MgNi₃H₄O₄F₄ [P6₃, #173]
functional: ML-r²SCAN + spin-orbit coupling
r2SCAN gap with the coupling: 3.11 eV

Cr2Au4Se9 [Pmna]
functional: ML-r²SCAN+rVV10
cohesive energy: 3.41 eV/atom